1. monoclinic Cr4CuGaP [P21]: ML-r2SCAN meta-GGA shear modulus μ 75 GPa
2. a-Mg29.2Ta11.9O58.9: an ML model of a learned potential mass per unit volume 5.1 g/cm^3
3. monoclinic Y2Pd2Cu [C2/m]: ML-r2SCAN meta-GGA bulk modulus B_0 94 GPa
4. MgZn4S5 [P3m1]: ML-r2SCAN meta-GGA (remark: without LO-TO splitting) highest optical phonon frequency at Γ 409 cm-1
5. interface between Sc5Si3 and Si(001), with interfacial Ir: ML-r2SCAN meta-GGA areal energy density of the interface 0.3 J m⁻²
6. a-Ta0.7La0.3O1.89N0.21/GaN interface: ML-r2SCAN with hybrid band edges (remark: a learned potential made the glass; this method failed a lab check) band offset CBM(insulator) − CBM(semiconductor) 1.3 eV
7. rhombohedral Rb3Y3PuSe8 [R-3m], temperature: 300: ML-r2SCAN meta-GGA isotopically pure average lattice thermal conductivity at 300 K (r2SCAN, BTE) 1.8 W m⁻¹ K⁻¹
8. interface between Pb(111) and ilmenite-structured MgTiO3(0001): ML-r2SCAN+rVV10 with HSE06 band edges n-type Schottky barrier 1.8 eV